Estimated by a model fitted to DFT

cuprite Cu$_{2}$O, Sb hopping between interstitial positions, charge state +5 | ML-r²SCAN | migration barrier: 1.48 eV
cubic In$_{2}$O$_{3}$, Sn–Ba complex (Sn$_\text{In}$–Ba$_\text{In}$) | ML-estimated HSE | E$_{b}$ ((Ba$_\text{In}$-Sn$_\text{In}$)$^{•}$ from Ba$_\text{In}^{×}$ + Sn$_\text{In}^{•}$, positive if bound): 0.28 eV